Properties predicted by machine learning for real and hypothetical materials (not simulated directly).

[ML-r2SCAN+rVV10] ThOTe (001) on SrO (100) (remark: this method failed a lab check): work of separation (WoS) = 0.37 J/m2